A (001)-oriented surface of Na₁₄Mg₁₅WO₄₆ (space group #2) was studied in ML-r2SCAN, where its surface energy equals 0.6 J/m².